Machine-learning estimates, not calculations

When interstitial Zr diffusion in diamond-cubic elemental silicon (+1 charge state) is calculated with ML-predicted r2SCAN, the migration barrier is 2.36 eV. We ran estimated HSE06 on O_P-Cu_i in zinc-blende gallium(III) phosphide and found that its binding energy of the complex (O_P (q = +1) + Cu_i (q = +1) -> (O_P–Cu_i) (q = +2), isolated defects minus complex) is -0.1 eV. We ran surrogate HSE06 on Ta on Hf's site next to interstitial Mn in monoclinic HfO2 [P21/c] (remark: shallow levels aren't counted) and found that its (0/-1) charge transition level below the CBM is 0.93 eV. When Ca_Si-Ga_Si in low quartz (silicon dioxide) is calculated with estimated HSE06 (remark: shallow levels aren't counted), the (-1/-2) charge transition level below the CBM is 4.21 eV.